Machine-learning estimates, not calculations

At the surrogate HSE06 level, interstitial Co beside B substituting for Si in 4H-SiC shows a neutral complex dissociation energy of 3.66 eV. According to surrogate HSE06, titanium at an aluminum site beside an In_Al substitution in wurtzite AlN has a reaction energy gain for In_Al(0) + Ti_Al(0) → In_Al–Ti_Al(0) of 0.03 eV.